Estimates from a network trained on simulations:

Calculations on the NiRuZn₂(111) surface (P4/mmm) with an ML model of the study of adsorption in HSE06+D4 (starting from r2SCAN's structures) yield a ΔE_ads(OH) at the HSE06-D4 level of -0.30 eV. With ML-HSE06 with spin–orbit coupling, we obtain for the AlAs/Al₀.₈₁₂₅Ga₀.₁₈₇₅As₀.₁₂₅P₀.₈₇₅ heterojunction, coherently strained to (001)-oriented GaAs (remark: this method failed a lab check) a conduction band lineup (second layer measured from the first layer) of -0.31 eV. With ML-r2SCAN+rVV10, we obtain for CaZr₆Cl₁₄ (Cmce) an electron band mass of 6.4 m_e. Calculations on the Ni(100)–monolayer arsenene interface with ML-r2SCAN+rVV10 with HSE06 band edges (remark: this method failed a lab check) yield an n-type Schottky barrier height of 0.92 eV. With ML-r2SCAN with HSE06 band edges, we obtain for the HfGa₃/AlGaN₂(0001) interface (remark: this method failed a lab check) an n-type Schottky barrier height of 1.34 eV. Calculations on the (10-10) surface of Ir6CdZnB4 (P6422) with an ML model of the study of adsorption in HSE06+D4 (starting from r2SCAN's structures) yield an E_ads(O) from HSE06+D4 of -0.25 eV. With ML-r2SCAN, quasi-harmonic to first order, we obtain for Ca4Ti3Zn6In3AsRh6 (P21/c) a mean linear thermal expansion coefficient at 300 K from r2SCAN of 12.2 10⁻⁶/K. With ML-HSE06+D3, we obtain for N₂Np₂TeCl (Pbca) an estimated electronic band gap of 0.57 eV. With ML-r2SCAN+rVV10, we obtain for SrTe(100) deposited on BaTe(100) (remark: this method failed a lab check) an ideal work of separation (W_sep) of 0.58 J/m². Calculations on PrO(NO₃) (Aem2) with ML-r2SCAN yield an ε(0) of 8.3. Calculations on Zn(0001)/Bi₂O₃(010) with ML-r2SCAN+rVV10 with HSE06 band edges yield an n-type Schottky barrier height of 1.08 eV. Calculations on Sb₅Al₃Br₁₂ (Cmce) with ML-r2SCAN+rVV10 yield a hole mass of 4.8 m_e. With ML-r2SCAN+U, we obtain for the YCoB₅O₁₀(100) surface (P2₁/c) an IP of 6.21 eV. Calculations on YScO3/BaTi0.75Ge0.25O3 on SrSnO3(001) with an ML model of a dielectric-dependent hybrid with spin–orbit coupling (remark: this method failed a lab check) yield a conduction band lineup (second layer measured from the first layer) of -3.03 eV. Calculations on BiInO₃(100) deposited on Al₅C₃N(0001) with ML-r2SCAN+rVV10 with HSE06 band edges yield a valence band lineup (film measured from the substrate) of -1.68 eV. Calculations on Ho₂As₂₄H₂₆Cl₂O₁₁ (P4mm) with ML-HSE06 (remark: 4f levels left out) yield an estimated electronic band gap of 2.18 eV. Calculations on the (001) surface of BaPd2Te4 (P1) (from the bulk band edges) with ML-r2SCAN yield an IP of 4.30 eV. Calculations on NaCl-type barium polonide with ML-HSE06 yield an estimated electronic band gap of 2.08 eV. With ML-HSEsol, we obtain for Be₃Al₂Au₆ (C2) (remark: without LO-TO splitting) an ω_max(Γ) of 506 cm⁻¹. With ML-r2SCAN+rVV10, we obtain for a-Si₀.₅₇Zr₀.₂₂Mg₀.₂₁O₀.₇₂N₀.₇₂ (remark: a learned potential made the glass) an E_form of -2.14 eV/atom. With ML-r2SCAN, we obtain for amorphous Ge21B17Sb4Se58 (remark: a learned potential made the glass) a zero-frequency dielectric constant of 11.3. With ML-r2SCAN+rVV10, we obtain for amorphous In74Ge26 oxide (remark: a learned potential made the glass) an E of 100 GPa. With ML-r2SCAN, we obtain for a neutral iron-site vacancy in Fe₂Rh₆B (Fm3̄m) (μ_Fe at the Fe-rich limit) an E_form of 2.11 eV. With ML-r2SCAN, we obtain for Cr3Ni20B6 (Fm-3m) a bulk resistivity at room temperature of 55 μΩ cm. With ML-r2SCAN, we obtain for zinc pyrophosphate (Zn₂P₂O₇) (C2/m) a shear modulus G of 54 GPa. With ML-r2SCAN+rVV10 with HSE06 band edges, we obtain for P21/c LaVO4(001) on Pnma Bi2S3(100) a valence band lineup (film measured from the substrate) of -2.35 eV. With ML-r2SCAN+U and HSE06, we obtain for InSiS₃ (R3̄) an ε(0) of 10.7. With ML-r2SCAN, we obtain for the (110) surface of tantalum dioxyfluoride (TaO₂F) (P2₁/c) an IP of 8.77 eV. With ML-HSE06, we obtain for KZrMnAgPtSe₅ (R3) an estimated electronic band gap of 1.01 eV. With ML-r2SCAN+rVV10, we obtain for a-HfO₂–Nb₂O₅ (67.5 mol% HfO₂, 32.5 mol% Nb₂O₅) (remark: a learned potential made the glass) an E of 105 GPa. Calculations on ScZrZnIn (Pmmm) with ML-r2SCAN yield a shear modulus G of 51 GPa. Calculations on a-SiO₂-TiO₂-Ta₂O₅-La₂O₃ (molar ratio 88.4:6.3:2.6:2.6) with ML-HSE06 (remark: a learned potential made the glass) yield an estimated band gap including tail states of 5.25 eV.